Output of a DFT surrogate for known or invented materials (not simulated directly):

With ML-r2SCAN+rVV10, we obtain for Ge6H15AgF6N3P in P-1, triclinic a hole eff. mass of 2.1 mₑ.
With ML-r2SCAN+rVV10, we obtain for C12H12Na2O14Tl2 in P21 a hole eff. mass of 5 mₑ.
With ML-r²SCAN, we obtain for IrNiSr2O6 in I4/m, tetragonal a hole eff. mass of 3 mₑ.
With ML-r²SCAN, we obtain for AlRuO(AsO4) in P-1 a hole eff. mass of 2.9 mₑ.
With ML-r²SCAN, we obtain for Ti2Mg2SrO7 in Imm2, orthorhombic a hole eff. mass of 1.9 mₑ.
Calculations on MnRaF5 in P-1, triclinic with ML-r²SCAN yield a hole eff. mass of 7 mₑ.
With ML-r²SCAN, we obtain for BiBaO2F in P2_1/m, monoclinic a hole eff. mass of 2.0 mₑ.
With ML-r2SCAN+rVV10, we obtain for K2Li2ThSe4 in C2/m a hole eff. mass of 1.5 mₑ.
With ML-r²SCAN, we obtain for EuH2F4 in Fddd, orthorhombic a hole eff. mass of 40 mₑ.
With ML-r2SCAN+rVV10, we obtain for C26H36N2S2 in P-1, triclinic a hole eff. mass of 7 mₑ.
Calculations on Re3LaO12 in P6_3/m, hexagonal with ML-r2SCAN+rVV10 yield a hole eff. mass of 14 mₑ.
With ML-r2SCAN+U, we obtain for Ba3Cr2MoO9 in P63/mmc a hole eff. mass of 7 mₑ.
With ML-r²SCAN, we obtain for TiRhRbO6 in P312, trigonal a hole eff. mass of 6 mₑ.
With ML-r²SCAN, we obtain for OsCaBaO6 in P312, trigonal a hole eff. mass of 5 mₑ.
With ML-r2SCAN+U, we obtain for WTi2O7 in P-1, triclinic a hole eff. mass of 4 mₑ.
Calculations on GeH2P3O10 in P21/c with ML-r2SCAN+U yield a hole eff. mass of 11 mₑ.
With ML-r2SCAN+rVV10, we obtain for Cs3Rb4TlAu8I16 in P-1 a hole eff. mass of 3.0 mₑ.
Calculations on AlCu3Si6W9O45 in C2/c, monoclinic with ML-r²SCAN yield a hole eff. mass of 7 mₑ.
With ML-r²SCAN, we obtain for LiNi2Zr2Sb in I-42d, tetragonal a hole eff. mass of 1.4 mₑ.
With ML-r2SCAN+U+rVV10, we obtain for GaB3F12 in P6_3/m, hexagonal a hole eff. mass of 24 mₑ.
Calculations on Li2Cs2TeSe in P4mm, tetragonal with ML-r2SCAN+rVV10 yield a hole eff. mass of 1.1 mₑ.
With ML-r2SCAN+rVV10, we obtain for C30H28N2O4Te4 in P-1 a hole eff. mass of 4 mₑ.
With ML-r²SCAN, we obtain for CaSe2O5 in Fddd a hole eff. mass of 2.8 mₑ.
With ML-r²SCAN, we obtain for Cr3Ca2SrTe3O18 in P-31c, trigonal a hole eff. mass of 14 mₑ.